Surrogate-model predictions

Within ML-estimated r2SCAN+rVV10, P63/mcm Zr5Si3(10-11) on Fm-3m VH2(110) is found to have a work per unit area to separate the interface into two free surfaces of 3.2 J m-2. Within ML-estimated r2SCAN+rVV10, tetragonal WSi2(110) with a tetragonal TiAl3(101) overlayer is found to have a work per unit area to separate the interface into two free surfaces of 3.71 J m-2. chalcopyrite AgGaTe2(101) with a cubic RuSi(100) overlayer was studied in ML-estimated r2SCAN+rVV10, where its work per unit area to separate the interface into two free surfaces equals 1.39 J m-2. L12-ordered CuAu3(111) with a fcc Cu(111) overlayer was studied in ML-estimated r2SCAN+rVV10, where its work per unit area to separate the interface into two free surfaces equals 2.85 J m-2. monoclinic TaAs2(10-1) with a L12 TmIn3(110) overlayer was studied in ML-estimated r2SCAN+rVV10, where its work per unit area to separate the interface into two free surfaces equals 1.68 J m-2. Within ML-estimated r2SCAN+rVV10, the RuAl(110)–TiSi2(010) (C54 structure) interface (remark: this method has passed no lab check, and failed one on pairs that react) is found to have a reversible work per unit area to separate the interface into two free surfaces of 4.33 J m-2. cubic CdSe(100) with a cubic SrTiO3(100) overlayer was studied in ML-estimated r2SCAN+rVV10, where its work per unit area to separate the interface into two free surfaces equals 0.74 J m-2.